According to ML-r2SCAN, La6Nb4CrB4N7 (I4/mmm) has a ρ × λ (best axis) of 19 ×10⁻¹⁶ Ω m².
At the ML-r²SCAN+rVV10 level, RaZrSb2 (P42/nmc, No. 137) shows a ρ × λ (best axis) of 59 ×10⁻¹⁶ Ω m².
At the ML-r2SCAN level, Ba3Ca4Zr3N2 (Cmmm, No. 65) shows a ρ × λ (best axis) of 31 ×10⁻¹⁶ Ω m².
At the ML-r2SCAN level, Ti3Mn2Ga (P4/mmm, No. 123) shows a ρ × λ (best axis) of 16 ×10⁻¹⁶ Ω m².
At the ML-r2SCAN level, Mg4Ni2In3 (C2/m, No. 12) shows a ρ × λ (best axis) of 14 ×10⁻¹⁶ Ω m².
At the ML-r2SCAN level, WNi2Pt (P4/mmm) shows a ρ × λ (best axis) of 6.7 ×10⁻¹⁶ Ω m².
At the ML-r2SCAN level, Y3FeS (Pnma, No. 62) shows a ρ × λ (best axis) of 28 ×10⁻¹⁶ Ω m².
According to ML-r2SCAN, LaYSi4 (P-3m1) has a ρ × λ (best axis) of 13 ×10⁻¹⁶ Ω m².
At the ML-r2SCAN level, SrRu3Si2 (C2/m, No. 12) shows a ρ × λ (best axis) of 13 ×10⁻¹⁶ Ω m².
According to ML-r2SCAN, Nb3V2Co5Ni3Pd (Pmm2) has a ρ × λ (best axis) of 15 ×10⁻¹⁶ Ω m².
According to ML-r2SCAN, Hf6NiSn2 (P-62m, No. 189) has a ρ × λ (best axis) of 5.3 ×10⁻¹⁶ Ω m².
According to ML-r2SCAN, Al2ZnGaSn2 (P4/mmm, No. 123) has a ρ × λ (best axis) of 7 ×10⁻¹⁶ Ω m².
At the ML-r2SCAN level, HfGe4Zn2Ga (P4/mmm, No. 123) shows a ρ × λ (best axis) of 13 ×10⁻¹⁶ Ω m².
According to ML-r2SCAN, Mn3Ir3As2P (P-62m, No. 189) has a ρ × λ (best axis) of 17 ×10⁻¹⁶ Ω m².
At the ML-r2SCAN level, Pt7AsSb2 (I4/mmm, No. 139) shows a ρ × λ (best axis) of 16 ×10⁻¹⁶ Ω m².
According to ML-r²SCAN+rVV10, NiTe2 (P-1) has a ρ × λ (best axis) of 17 ×10⁻¹⁶ Ω m².
At the ML-r2SCAN level, Ba2PdZn3Ge4 (P-4m2, No. 115) shows a ρ × λ (best axis) of 14 ×10⁻¹⁶ Ω m².
At the ML-r2SCAN level, CoGe (P6/mmm) shows a ρ × λ (best axis) of 4.9 ×10⁻¹⁶ Ω m².
According to ML-r2SCAN, TiTa3 (C2/m) has a ρ × λ (best axis) of 6.0 ×10⁻¹⁶ Ω m².
According to ML-r2SCAN, ZrRh4Si4 (P42/nmc, No. 137) has a ρ × λ (best axis) of 18 ×10⁻¹⁶ Ω m².
At the ML-r2SCAN level, manganese (Mn) (Cmcm, No. 63) shows a ρ × λ (best axis) of 9 ×10⁻¹⁶ Ω m².
According to ML-r2SCAN, TiV2Al2 (C2/m, No. 12) has a ρ × λ (best axis) of 15 ×10⁻¹⁶ Ω m².
According to ML-r2SCAN, Zr5Rh2Al4 (Pbam) has a ρ × λ (best axis) of 14 ×10⁻¹⁶ Ω m².
According to ML-r2SCAN, LaYPt4Ga2 (P-6m2) has a ρ × λ (best axis) of 13 ×10⁻¹⁶ Ω m².
At the ML-r2SCAN level, Pd2AuAs6 (Pca21, No. 29) shows a ρ × λ (best axis) of 19 ×10⁻¹⁶ Ω m².
According to ML-r2SCAN, Hf2Co3Zn (P4/mmm, No. 123) has a ρ × λ (best axis) of 15 ×10⁻¹⁶ Ω m².
At the ML-r2SCAN level, Y2NiS (Cmcm) shows a ρ × λ (best axis) of 13 ×10⁻¹⁶ Ω m².
According to ML-r2SCAN, Fe3Si (Immm) has a ρ × λ (best axis) of 8 ×10⁻¹⁶ Ω m².
According to ML-r2SCAN, Ga6CuNi3Ag12 (Imm2, No. 44) has a ρ × λ (best axis) of 11 ×10⁻¹⁶ Ω m².
At the ML-r²SCAN+rVV10 level, Sr3NiN (P21/m, No. 11) shows a ρ × λ (best axis) of 24 ×10⁻¹⁶ Ω m².
According to ML-r2SCAN, Ca3Pd4Si4N3 (I4/mmm, No. 139) has a ρ × λ (best axis) of 19 ×10⁻¹⁶ Ω m².
According to ML-r2SCAN, Y4GaC3 (P63/mmc, No. 194) has a ρ × λ (best axis) of 21 ×10⁻¹⁶ Ω m².